# Estimates from a network trained on simulations for possibly hypothetical materials (not first-principles results)

[ML-r2SCAN+rVV10 with HSE06 band edges] Al4SbAs3 [P-43m], C on Sb's site, in the growth that favours it most (remark: further charges may be stable): formation energy with Fermi level at valence band top (charge +1) = 2.51 eV
[ML-r2SCAN with HSE06 band edges] CeSrN2 [P4/nmm, no. 129], oxygen incorporated on the nitrogen sublattice (O_N), at the chemical potential limit most favorable to the defect (remark: further charges may be stable): formation energy with Fermi level at valence band top (charge +1) = -1.48 eV
[ML-r2SCAN with HSE06 band edges] Nd2ZnO4 [Fd-3m, no. 227], oxygen self-interstitial (O_i), at the chemical potential limit most favorable to the defect (remark: further charges may be stable): formation energy with Fermi level at valence band top (charge +1) = 0.88 eV
[ML-r2SCAN with HSE06 band edges] BeZnO2 [Pna2_1, no. 33], vacancy on the oxygen sublattice (V_O), at the chemical potential limit most favorable to the defect (remark: further charges may be stable): formation energy with Fermi level at valence band top (charge +1) = -0.44 eV
[ML-r2SCAN with HSE06 band edges] calcium carbide [I4/mmm, no. 139], nitrogen incorporated on the carbon sublattice (N_C), at the chemical potential limit most favorable to the defect (remark: further charges may be stable): formation energy with Fermi level at valence band top (charge +1) = -2.12 eV
[ML-r2SCAN with HSE06 band edges] Be2Na4K2O5 [P4_2/mnm, no. 136], zinc incorporated on the beryllium sublattice (Zn_Be), at the chemical potential limit most favorable to the defect (remark: further charges may be stable): formation energy with Fermi level at valence band top (charge +1) = -0.35 eV
[ML-r2SCAN with HSE06 band edges] InMg2RbS4 [I-42m, no. 121], magnesium-on-indium antisite defect (Mg_In), at the chemical potential limit most favorable to the defect (remark: further charges may be stable): formation energy with Fermi level at valence band top (charge +1) = 0.75 eV
[ML-r2SCAN+rVV10 with HSE06 band edges] Tl2InGaTe4 [P4/nbm], H on Te's site, in the growth that favours it most (remark: further charges may be stable): formation energy with Fermi level at valence band top (charge +1) = 1.73 eV
[ML-r2SCAN with HSE06 band edges] Cu3KTe2 [C2/m, no. 12], fluorine incorporated on the tellurium sublattice (F_Te), at the chemical potential limit most favorable to the defect (remark: further charges may be stable): formation energy with Fermi level at valence band top (charge +1) = 1.55 eV
[ML-r2SCAN with HSE06 band edges] ordered Sr0.75Ca0.25O [Cmmm, no. 65], lanthanum incorporated on the strontium sublattice (La_Sr), at the chemical potential limit most favorable to the defect (remark: further charges may be stable): formation energy with Fermi level at valence band top (charge +1) = -4.10 eV
[ML-r2SCAN+rVV10 with HSE06 band edges] germanium(II) selenide [Pnma], neodymium-for-germanium substitution, in the growth limit that most favours this defect (remark: further charges may be stable): formation energy with Fermi level at valence band top (charge +1) = 0.35 eV
[ML-r2SCAN+rVV10 with HSE06 band edges] SnCdAg2SeS3 [Cm, no. 8], fluorine incorporated on the selenium sublattice (F_Se), at the chemical potential limit most favorable to the defect (remark: further charges may be stable): formation energy with Fermi level at valence band top (charge +1) = 0.51 eV
[ML-r2SCAN+rVV10 with HSE06 band edges] TaAg3Se2Te2 [Cmm2, no. 35], vacancy on the selenium sublattice (V_Se), at the chemical potential limit most favorable to the defect (remark: further charges may be stable): formation energy with Fermi level at valence band top (charge +1) = 2.65 eV
[ML-r2SCAN+rVV10 with HSE06 band edges] MoWSe2S2 [P-6m2, no. 187], manganese incorporated on the tungsten sublattice (Mn_W), at the chemical potential limit most favorable to the defect (remark: further charges may be stable): formation energy with Fermi level at valence band top (charge +1) = 1.07 eV
[ML-r2SCAN with HSE06 band edges] samarium oxyfluoride [R-3m, no. 166], zirconium incorporated on the samarium sublattice (Zr_Sm), at the chemical potential limit most favorable to the defect (remark: further charges may be stable): formation energy with Fermi level at valence band top (charge +1) = -3.90 eV
[ML-r2SCAN with HSE06 band edges] Al4MgO7 [C2/c, no. 15], hydrogen in an interstitial position (H_i), at the chemical potential limit most favorable to the defect (remark: further charges may be stable): formation energy with Fermi level at valence band top (charge +1) = -1.96 eV
[ML-r2SCAN with HSE06 band edges] CuLa3SiS7 [P6_3, no. 173], manganese incorporated on the copper sublattice (Mn_Cu), at the chemical potential limit most favorable to the defect (remark: further charges may be stable): formation energy with Fermi level at valence band top (charge +1) = -1.38 eV
[ML-r2SCAN+rVV10 with HSE06 band edges] In5AsP4 [I-4], Cu on In's site, in the growth that favours it most (remark: further charges may be stable): formation energy with Fermi level at valence band top (charge +1) = 1.94 eV
[ML-r2SCAN with HSE06 band edges] InLiTe2O8 [P2/c, no. 13], hydrogen in an interstitial position (H_i), at the chemical potential limit most favorable to the defect (remark: further charges may be stable): formation energy with Fermi level at valence band top (charge +1) = -2.05 eV
[ML-r2SCAN+rVV10 with HSE06 band edges] Al2Ag2Te3S [C2, no. 5], nitrogen incorporated on the sulfur sublattice (N_S), at the chemical potential limit most favorable to the defect (remark: further charges may be stable): formation energy with Fermi level at valence band top (charge +1) = 3.50 eV
[ML-r2SCAN+rVV10 with HSE06 band edges] BiSiTe3 [P-31m, no. 162], bromine incorporated on the tellurium sublattice (Br_Te), at the chemical potential limit most favorable to the defect (remark: further charges may be stable): formation energy with Fermi level at valence band top (charge +1) = 0.13 eV
[ML-r2SCAN with HSE06 band edges] zinc oxide [F-43m, no. 216], aluminum incorporated on the zinc sublattice (Al_Zn), at the chemical potential limit most favorable to the defect (remark: further charges may be stable): formation energy with Fermi level at valence band top (charge +1) = -2.30 eV
[ML-r2SCAN+rVV10 with HSE06 band edges] antimony selenide [C2/m, no. 12], nitrogen incorporated on the selenium sublattice (N_Se), at the chemical potential limit most favorable to the defect (remark: further charges may be stable): formation energy with Fermi level at valence band top (charge +1) = 3.24 eV
[ML-r2SCAN with HSE06 band edges] MgSnB2O6 [R-3, no. 148], fluorine incorporated on the oxygen sublattice (F_O), at the chemical potential limit most favorable to the defect (remark: further charges may be stable): formation energy with Fermi level at valence band top (charge +1) = -2.03 eV